# ML estimates for materials that may not exist

With ML-r2SCAN+rVV10 and r2SCAN, we obtain for CuP4Se3Cl (P21/c) a hole Frohlich coupling of 0.89. Calculations on PbHfO4 (I41/a) with ML-r2SCAN yield a hole Frohlich coupling of 4.9. With ML-r2SCAN+rVV10 and r2SCAN, we obtain for ZnMoTeO6 (P21212) a hole Frohlich coupling of 5.3. Calculations on Ni3WO6 (R-3) with ML-r2SCAN yield a hole Frohlich coupling of 3.8. Calculations on SrLa2In2O7 (P42/mnm) with ML-r2SCAN yield a hole Frohlich coupling of 3.6. With ML-r2SCAN+rVV10 and r2SCAN, we obtain for Mg2SeS (R3m) a hole Frohlich coupling of 1.89. With ML-r2SCAN+rVV10 and r2SCAN, we obtain for SrCaCdSbAs (Cmc21) a hole Frohlich coupling of 0.68. With ML-r2SCAN+rVV10 and r2SCAN, we obtain for Ag2In2Se3S (C2) a hole Frohlich coupling of 0.58. With ML-r2SCAN, we obtain for calcium thiogallate (Fddd) a hole Frohlich coupling of 1.85. Calculations on K3MoO3F3 (R3) with ML-r2SCAN yield a hole Frohlich coupling of 20.1. With ML-r2SCAN+rVV10 and r2SCAN, we obtain for CsSc2TeP3Se9 (P2/m) a hole Frohlich coupling of 1.98. With ML-r2SCAN, we obtain for ZrSn3O8 (Immm) a hole Frohlich coupling of 2.84.